Estimates from a network trained on simulations for possibly hypothetical materials (not simulated directly):

Within ML-r²SCAN+U, Mg2CoTa2Se8 in No. 15 is found to have a modulus of elasticity of 52 GPa.
Co3(PO4)2 in P-1 was studied in ML-r²SCAN+U, where its modulus of elasticity equals 103 GPa.